compound  space group  theory  predicted minimum direct band gap [eV]
Na4Sr3Sn2N6  C2/m  ML-HSE06  1.9
S8H24Cl2N4  P21/c  ML-HSE06  4.9
LaGaMo2Br2O8  Pnma  ML-HSE06  3.3
NiBe2BS4  Pmn21  ML-r2SCAN  0.5
Ba3Ta6Si4O26  P-62m  ML-r2SCAN  3.8
Ag2GaBO4  P-1  ML-r2SCAN  1.2
Bi2Te3·4H2O  Cm  ML-r2SCAN  1.7
Cs6Si11Ir3Pb3  Fdd2  ML-HSE06  0.8
Fr2OsBr6  I4/mmm  ML-r2SCAN+rVV10  0.4
Zn3MoO5  P3  ML-r2SCAN  0.6
PHfSbO6  R3  ML-r2SCAN+U  4.3
CaPb2WO6  Pa-3  ML-r2SCAN  3.1